# Learned estimates of DFT results for materials that may not exist (not calculations)

Within ML-r2SCAN+rVV10, a (10-4)-oriented surface of Sn2(PO4)Cl in P-1, triclinic is found to have an ionization energy of 6.3 eV.